Q: What does ML-HSE06 + spin-orbit coupling give for GaP/GaAs on In0.125Al0.875P(001) (remark: this method failed a lab check)?
A: The ΔEv (first layer relative to the second layer) is -0.57 eV.

Task: estimate the ML-r²SCAN result for Ta and Zn on each other's sites in Ta3Zn3C (space group Fd-3m) (charge: 0).
Answer: energy cost of swapping two nearby atoms 3.20 eV

Q: What does ML-HSE06 + spin-orbit coupling give for the GaN0.375Sb0.625/In0.875Al0.125As0.0625P0.9375 heterojunction, strained to InP (001) (remark: this method failed a lab check)?
A: The ΔEv (first layer relative to the second layer) is 0.91 eV.

Q: What does ML-r2SCAN+rVV10 with HSE06 band edges give for Ir vacancy in K2IrCuH6 (space group P-3m1) (remark: further charges may be stable)?
A: The acceptor ionization energy (0/-1) is 2.10 eV.

Task: estimate the ML-r²SCAN result for the (0001) face of Hf2VIr3 (space group R-3m).
Answer: workfunction 3.57 eV

Q: What does ML-r2SCAN+rVV10 with HSE06 band edges give for a native Br interstitial in Ca3AsBr3 (space group Pm-3m) (remark: further charges may be stable)?
A: The acceptor ionization energy (0/-1) is 0.73 eV.

Task: estimate the ML-r2SCAN+rVV10 result for amorphous germanium-silicon-selenium (42 at.% Ge, 11 at.% Si and 47 at.% Se) (remark: a learned potential made the glass).
Answer: formation energy per atom -0.15 eV/atom

Task: estimate the ML-r2SCAN+rVV10 with HSE06 band edges result for the 1L indium monoselenide/ruthenium aluminide (110) interface (remark: this method failed a lab check).
Answer: barrier height ΦBn 0.84 eV

Task: estimate the ML-r2SCAN+rVV10 result for the 1L bismuth oxybromide/palladium(110) interface.
Answer: unrelaxed work of adhesion 0.84 J m-2

Q: What does ML-r2SCAN+rVV10 with HSE06 band edges give for the 1L tin diselenide/indium(101) interface (remark: this method failed a lab check)?
A: The barrier height ΦBn is 0.03 eV.

Task: estimate the ML-HSE result for amorphous germanium-tellurium-selenium (18 at.% Ge, 58 at.% Te and 24 at.% Se) (remark: a learned potential made the glass).
Answer: predicted Eg (without band tails) 1.49 eV

Q: What does ML-r²SCAN give for the (01-12) face of KInO2 (space group R-3m) (from the bulk band edges)?
A: The IP is 4.67 eV.